Task: estimate the ML-r2SCAN+U on a learned potential's paths result for migration of the bismuth vacancy in BiTeO3 (#62) (ion charge: 3, path: the easiest).
Answer: diffusion energy barrier 1.88 eV

Task: estimate the ML-r2SCAN+D3 result for amorphous As36Te64 (remark: a learned potential made the glass).
Answer: formation energy per atom (ΔEf) 0.12 eV per atom

Task: estimate the ML-DFT-r2SCAN result for the (001) facet of K3BiSb2O9 (#10).
Answer: VBM depth below vacuum 4.79 eV

Q: What does ML-DFT-HSE06 give for Ni5Pt2Zn (#42)?
A: The predicted band gap is 0.00 eV.

Task: estimate the ML-HSE06 with spin–orbit coupling result for a GaAsSb (Sb fraction 0.375)/In0.375Al0.625P0.75Sb0.25 heterostructure grown on InP(110) (remark: this method failed a lab check).
Answer: ΔEv (GaAs0.625Sb0.375 relative to In0.375Al0.625P0.75Sb0.25) 0.52 eV

Task: estimate the ML-r2SCAN and r2SCAN+rVV10 result for Ca2EuN6Cl6 (#1).
Answer: static εr 6.24

Task: estimate the ML-r2SCAN+rVV10 with HSE06 band edges result for a cubic Na2S (111)/rhombohedral CuInO2 (01-12) junction.
Answer: ΔEv (Na2S relative to CuInO2) -0.66 eV

Q: What does ML-RPBE give for the (010) facet of Hf3GaC2 (#71)?
A: The ΔE_H (RPBE) is -0.68 eV.